Crystal	Method	Electron band mass [m_0]
orthorhombic TiDy2O5	ML-r2SCAN	2.68